Estimated by a model fitted to DFT

Formula; Theory; Remark; Work of separation W_sep [J/m²]
Sr2Nb5O9 (001)/GaP (110) interface; ML-estimated r2SCAN+rVV10; this method failed a lab check: work of separation; 0.91
NiB (010)/Sr3P4 (010) interface; ML-estimated r2SCAN+rVV10; this method failed a lab check: work of separation; 1.25
Cr2AlC (0001)/Tl2O (0001) interface; ML-estimated r2SCAN+rVV10; this method failed a lab check: work of separation; 1.84
ScPd3 (110)/ScSi (010) interface; ML-estimated r2SCAN+rVV10; -; 3.89
TiRe (100)/BiI3 (0001) interface; ML-estimated r2SCAN+rVV10; this method failed a lab check: work of separation; 1.32
TlF (100)/LaBO3 (100) interface; ML-estimated r2SCAN+rVV10; -; 0.38
Na (110) coating on rock salt-structured MgO (110); ML-estimated r2SCAN+rVV10; this method failed a lab check: a work of adhesion's change between two substrates; 1.08
SrPd2 (110)/ScSe (100) interface; ML-estimated r2SCAN+rVV10; -; 1.73
P63/mmc Ta2GaC(0001) on Fm-3m LuS(100); ML-estimated r2SCAN+rVV10; -; 2.47
Rh (111) coating on olivine-structured BeAl2O4 (101); ML-estimated r2SCAN+rVV10; this method failed a lab check: a work of adhesion's change between two substrates; 1.44
PrMg (100)/Yb (111) interface; ML-estimated r2SCAN+rVV10; -; 1.41
P-6m2 WC(10-10) on P63/mmc Tc(0001); ML-estimated r2SCAN+rVV10; -; 5.47